Surrogate-model predictions

4H-SiC, vacancy-mediated Mo diffusion on the Si sublattice, charge state +1
functional: ML-estimated r²SCAN
migration barrier: 5.42 eV

monoclinic HfO2 (P2_1/c, No. 14), B–C complex (BHf–CO)
functional: ML-HSE06
remark: shallow levels aren't counted
(5+/3+) transition level above the valence band: 2.02 eV